Ba2TbReO6 (Fm-3m)
functional: ML-DFT-r2SCAN
remark: 4f moments left out
spin polarisation of current: 100 %

LaW6N9 (P-62m)
functional: ML-DFT-r2SCAN
elastic constant (C33): 355 GPa

C13H16W2Mg4 (P-1)
functional: ML-r2SCAN+rVV10 shifted to the HSE06 gap
onset of direct absorption at 1 per μm: 2.44 eV

ordered Mg0.5Zn0.5Se (Pna21), antisite Se on the Zn sublattice (SeZn), in the growth regime where the defect forms most readily
functional: ML-r2SCAN+rVV10 with HSE06 band edges
remark: further charges may be stable
formation energy with Fermi level at valence band top (charge +2): 0.58 eV